KMoTeO6 (space group P-31c), (10-10) surface, from the bulk band edges
functional: ML-HSE06
conduction band minimum below the vacuum level: 3.6 eV